Machine-learning estimates, not calculations

{"compound": "Al2O3", "space_group": "C2/m", "system": "S migration by the interstitial mechanism, θ-phase, charge +2", "method": "ML-estimated DFT (r2SCAN)", "migration barrier [eV]": 0.73}
{"compound": "rhombohedral LiTaO₃", "system": "migration of the manganese interstitial, 2+ charge state", "method": "ML-estimated hybrid DFT (HSE06)", "migration barrier [eV]": 2.01}
{"compound": "Ag", "system": "vacancy-assisted diffusion of substitutional phosphorus on silver sites", "method": "estimated DFT (r2SCAN)", "migration barrier [eV]": 0.5}
{"compound": "zinc blende BAs", "system": "migration of the nitrogen interstitial, neutral charge state", "method": "ML-predicted DFT (r2SCAN)", "migration barrier [eV]": 1.48}